Estimated by a model fitted to DFT

silicon, complex formed by Se on a lattice site and Co in an interstitial position / ML-HSE / binding energy (positive if they attract) (Se_Si(+1) + Co_i(+1) → Se_Si–Co_i(+2)): -0.22 eV
alpha-quartz silicon dioxide (space group P3221), complex formed by Si-site Ag and Si-site Ge / ML-predicted HSE (remark: shallow levels aren't counted) / transition level below conduction band (0/-1): 5.96 eV
gallium(III) arsenide, Co_i migration, charge state 0 / surrogate HSE / migration barrier: 0.3 eV
wurtzite AlN (space group P63mc), B on Al's site next to Sr on Al's site / ML-predicted HSE (remark: shallow levels aren't counted) / transition level below conduction band (+1/0): 4.79 eV
hexagonal boron nitride, complex formed by B-site Y and F in an interstitial position / surrogate HSE / binding energy (positive if they attract) (Y_B(0) + F_i(+1) → Y_B–F_i(+1)): 1.89 eV
corundum aluminum oxide, Ag_i migration, charge state 0 / ML-predicted r²SCAN / migration barrier: 1.26 eV
monoclinic hafnia (space group P21/c), complex formed by Hf-site Li and the Hf self-interstitial / ML-estimated HSE / binding energy (positive if they attract) (Li_Hf(-3) + Hf_i(+1) → Li_Hf–Hf_i(-2)): 2.06 eV
4H-silicon carbide, complex formed by C-site Au and Si-site Cl / estimated HSE / binding energy (positive if they attract) (Au_C(0) + Cl_Si(+2) → Au_C–Cl_Si(+2)): 2.85 eV
monoclinic zirconium dioxide, Cr_i migration, charge state +1 / surrogate r²SCAN / migration barrier: 2.61 eV
cubic diamond (carbon), complex formed by B on a lattice site and In on a lattice site / estimated HSE / binding energy (positive if they attract) (Fermi level at mid-gap): -1 eV
2H-WSe2 (space group P63/mmc), B on W's site next to P on W's site / surrogate HSE (remark: shallow levels aren't counted) / transition level above valence band (-2/-3): 1.19 eV
hexagonal La2O3 (space group P-3m1), N on O's site next to interstitial Cu / ML-HSE / binding energy (positive if they attract) (between neutral defects): 3.14 eV